Source of all values: a machine-learned model estimating the named method's output, not calculations or measurements. Some random noise has been added.

This section concerns Si on Mo's site next to Zr on Mo's site in 2H-MoS2 (P63/mmc), whose E_bind (positive if bound) for neutral defects in ML-predicted HSE06 is 0.3 eV.
For the first-neighbour pair formed by the H_Mo substitutional defect and the Bi-on-Mo substitution in single-layer MoTe2 (remark: all defects neutral), the pair binding energy at the ML-predicted HSE06 level of theory is about 1.5 eV.
For the binding energy for neutral pair from neutral constituents (isolated defects minus complex) for an O–Nb defect pair (O_Se–Nb_i) in 2H-WSe2 (P6_3/mmc), the ML-predicted HSE06 value is about 1.6 eV.
This section concerns Si_N–Ta_B in hexagonal boron nitride, whose complex binding energy for neutral pair from neutral constituents (positive if bound) in ML-predicted HSE06 is 4.69 eV.
In this work, the association energy (energy released on pairing) for neutral pair from neutral constituents for an interstitial C atom next to an interstitial Pt atom in zircon-type ZrSiO<sub>4</sub> at the ML-predicted HSE06 level is 4.58 eV.
Property: binding energy E_b (neutral pair from neutral constituents, > 0 is attractive); system: a pair made of Pd substituting for Hf and Al substituting for Hf in ferroelectric orthorhombic HfO2; ML-predicted HSE06 value: about 1.22 eV.
Our ML-predicted HSE06 estimate of the E<sub>bind</sub> (positive means attraction) for neutral defects for interstitial Cu next to interstitial Mn in 2H-WSe2 (P63/mmc) is 0.2 eV.
In ML-predicted HSE06, the binding energy (energy released on pairing) for neutral pair from neutral constituents associated with the Fe–vacancy complex (Fe_{i}–V_{Si}) in 3C-SiC is 7.6 eV.
Modelling a complex of hydrogen in an interstitial position and oxygen in an interstitial position in zinc-blende BN with ML-predicted HSE06, one finds that the binding energy (neutral defects, energy released on pairing) is 4.44 eV.
Q: What is the ML-predicted HSE06 binding energy (positive if they attract) (between neutral defects) for Al on Zn's site next to interstitial B in zinc-blende ZnSe (F-43m)? A: 1.2 eV.
Checked the ML-predicted HSE06 binding energy (positive if they attract) (between neutral defects) for interstitial Cu next to interstitial Pd in zinc-blende GaSb (F-43m) and got about 0.9 eV.
Next is a pair made of interstitial Cu and a Mg substitutional on B (Cu_i–Mg_B) in h-boron nitride, where ML-predicted HSE06 puts the E_bind for neutral defects (isolated defects minus complex) at 6.0 eV.
The binding energy (positive if they attract) (between neutral defects) that ML-predicted HSE06 assigns to carbon substituting for sulfur adjacent to nitrogen substituting for sulfur in 2H-MoS2 is 0.3 eV.
For a pair made of a zirconium interstitial and a carbon-on-oxygen substitution in beta-gallium oxide, the ML-predicted HSE06 binding energy (positive if they attract) (between neutral defects) is 3.6 eV.
